CaSeO3 in Pnma by ML-r2SCAN+rVV10 -> mean electron effective mass 1.75 electron masses
YRh5/Cd2SeTe(001) by ML-r2SCAN -> interface energy -0.40 J/m²
ZrOs on AlN(000-1) by ML-r2SCAN -> interface energy 2.51 J/m²
I41/a CaWO4(112) on P4/nmm PbClF(001) by ML-r2SCAN+rVV10 with HSE06 band edges -> valence offset (film less substrate) -0.78 eV
junction between Ga0.6875Al0.3125As and Ga0.8125Al0.1875As, pseudomorphic on GaP(001) by ML-HSE06+SOC (remark: this method failed a lab check) -> hole barrier from the first layer into the second -0.07 eV
CaCuIn2Sc2 in P4/mmm, tetragonal by ML-r2SCAN -> formation energy -0.40 eV per atom
Ca2Se3Zn in Cmc2_1, orthorhombic by ML-r2SCAN -> electronic permittivity by r2SCAN 4.77
HfPd3/β-Ga2O3(-201) by ML-r2SCAN with HSE06 band edges (remark: this method failed a lab check) -> electron barrier 0.14 eV
N3ScZr2 in P-3m1, trigonal by ML-r2SCAN, quasi-harmonic to first order -> mean linear thermal expansion at 300 K by r2SCAN 6.8 10⁻⁶/K
S-doped Ru at 850 K by ML-r2SCAN -> free energy of segregation to grain boundaries -1.63 eV
anti-bixbyite trimagnesium dinitride (111) by ML-r2SCAN -> surface energy 1.32 J/m²
melt-quenched amorphous Bi/Ga-doped SiO2 (17 cation % Bi and 5 cation % Ga) by ML-r2SCAN+rVV10 (remark: a learned potential made the glass) -> Young's modulus 58 GPa
P4/nmm PbClF(001) on Pnma GeS(100) by ML-r2SCAN+rVV10 (remark: this method failed a lab check) -> work of separation 0.28 J/m²
NiTe2 contact to monolayer GaTe by ML-r2SCAN+rVV10 with HSE06 band edges (remark: this method failed a lab check) -> electron barrier 0.92 eV
NdNp4Se8 in F-43m, cubic by ML-r2SCAN (remark: without LO-TO splitting) -> highest zone-center phonon frequency 186 cm⁻¹
N7NaP4 in C2/c, monoclinic by ML-r2SCAN -> bulk modulus 128 GPa